Calculated results with some random noise added

formula & space group & system & theory & remark & result \\
\hline
zinc-blende ZnSe & - & complex of substitutional Cl on the Se sublattice and the Se vacancy & approximate HSE06 & the host may rearrange around Cl_Se–v_Se(0) & E_B (neutral) 0.37 eV \\
bixbyite Y2O3 & - & Zr interstitial in the +2 charge state & approximate r2SCAN & If the spin changes on the way, to 2 unpaired electrons, the barrier in r2SCAN could be as low as 2.01 eV; If the spin changes on the way, to 2 unpaired electrons, the barrier in HSE06 could be as low as 1.94 eV & hopping barrier for long-range diffusion (in all three dimensions) 1.8 eV \\
zinc-blende GaSb & - & Te-on-Sb substitution with Zn occupying one Ga site as its nearest neighbour & approximate HSE06 & - & binding energy (positive if they attract) (between neutral defects) 1.06 eV \\
wurtzite GaN & P63mc & nearest-neighbour pair of the N interstitial and a single B atom replacing Ga & approximate HSE06 & - & binding energy (positive if they attract) (Fermi level at mid-gap) 0.79 eV \\